Approximate values from a learned model for materials that may not exist:

Pb on CdS(0001) by ML-DFT (r2SCAN) => interface energy E_int 0.18 J m-2
OsO₂ deposited on GaSb (110) by ML-DFT (r2SCAN) => interface energy E_int -1.86 J m-2
NbIr deposited on AlGaSb₂ (001) by ML-DFT (r2SCAN) => interface energy E_int 0.78 J m-2
VRh deposited on GaAs (001) by ML-DFT (r2SCAN) => interface energy E_int 0.53 J m-2
PdSb deposited on AlAs (110) by ML-DFT (r2SCAN) => interface energy E_int 0.78 J m-2
NbSi₂ deposited on H-terminated diamond (001) by ML-DFT (r2SCAN) => interface energy E_int 2.33 J m-2
Ir2Si on InP(001) by ML-DFT (r2SCAN) => interface energy E_int 0.77 J m-2
PtIn₂ deposited on CdTe (110) by ML-DFT (r2SCAN) => interface energy E_int 0.73 J m-2
CuTe on BeTe(110) by ML-DFT (r2SCAN) => interface energy E_int 0.60 J m-2
ZrC deposited on GaN (0001) by ML-DFT (r2SCAN) => interface energy E_int 0.14 J m-2
MgCu₂ deposited on Si (110), with Te segregation by ML-DFT (r2SCAN) => interface energy E_int 0.73 J m-2
Ir₂P deposited on InP (110) by ML-DFT (r2SCAN) => interface energy E_int 0.77 J m-2
ZrIr₃ deposited on Si (110), with Sr segregation by ML-DFT (r2SCAN) => interface energy E_int -0.44 J m-2
Mo on 6H-SiC(000-1) by ML-DFT (r2SCAN) => interface energy E_int 1.83 J m-2
RhIn deposited on InGaP₂ (110) by ML-DFT (r2SCAN) => interface energy E_int 0.65 J m-2
Gd₃Si₅ deposited on InGaAs₂ (001) by ML-DFT (r2SCAN) => interface energy E_int -0.13 J m-2